A fitted model's guesses for known or invented materials (not calculations).

ML-PBEsol run on Dy1 Hg6 Lu3 Sr3 (Cm, no. 8), (0 1 1)-oriented surface finished: work function φ = 3.02 eV
ML-r²SCAN run on Hf1 La1 O9 Sr3 Ta1 (P21/c, no. 14), (1 2 -2)-oriented surface finished: surface formation energy = 1.14 J/m2
ML-r2SCAN+rVV10 run on amorphous In–Sn–Ga–O (22.4 at.% In, 9.9 at.% Sn, 5.7 at.% Ga and 62 at.% O) (remark: a learned potential made the glass) finished: tensile modulus = 115 GPa
ML-r²SCAN run on C1 Cl6 Fr7 N1 (P1, no. 1) finished: shear modulus = 5.3 GPa
ML-r2SCAN+U run on Ba1 O7 Rb2 U2 (I4/mmm, no. 139) finished: shear modulus = 42.2 GPa
ML-r2SCAN+rVV10 with HSE06 band edges run on Cu(111) deposited on CdF2(111) finished: n-type Schottky barrier height = 0.60 eV
ML-r2SCAN+rVV10 with HSE06 band edges run on Au3 Bi4 Sm3 (I-43d, no. 220), hafnium substituting for samarium (remark: further charges may be stable; 4f levels left out) finished: (0/+) level relative to the valence band maximum = 0.75 eV
ML-r²SCAN run on N3 Na1 Zr2 (P-3m1, no. 164) finished: shear modulus = 88 GPa